Task: estimate the ML-DFT (r2SCAN) result for Ti$_{2}$Pd$_{5}$Ni$_{5}$ (Cmc2$_{1}$, #36).
Answer: density of states at the Fermi level 0.685 per eV per atom

Q: What does ML-DFT (r2SCAN) give for Zn$_{3}$In$_{8}$Ga$_{8}$Pt$_{2}$Au$_{3}$ (P$\bar{3}$m1, #164)?
A: The density of states at the Fermi level is 0.337 per eV per atom.